compound, space group, case, theory, remark, result
Ag6Mn6Sc, "P6/mmm, #191", "neutral Mn vacancy (VMn), in the manganese-rich limit", ML-DFT (r2SCAN), -, ΔEf 0.92 eV
germanium ditelluride (GeTe2), "P6_3/mmc, #194", (21-30) face, ML-DFT (r2SCAN), -, surface energy per unit area 0.13 J/m2
gallium(010)–monolayer WSi2N4 interface, -, -, ML-r2SCAN+rVV10 with HSE06 band edges, this method failed a lab check, n-type Schottky barrier height 1.43 eV
Ir2Sb2TaY, "Pmm2, #25", -, ML-DFT (r2SCAN), -, elastic shear modulus 69 GPa
CoAl(110) on MgWO4(010) (wolframite structure), -, -, ML-r2SCAN+rVV10, this method failed a lab check, reversible work per unit area to separate the interface into two free surfaces 0.73 J/m2
non-crystalline GeAsSe (atomic ratio Ge:As:Se = 22:24:54), -, -, ML-hybrid DFT (HSE06), a learned potential made the glass, estimated E_gap (excl. tail states) 2.10 eV
Rb2Bi2(SO3)3F2, Cm, "Rb migration by the vacancy mechanism, charge: 1, path: the easiest", ML-r2SCAN on a learned potential's paths, -, migration energy ΔEm 0.84 eV
(C6H18N2)Cl2, "P-1, #2", -, ML-r2SCAN+rVV10, -, bulk modulus B 16.1 GPa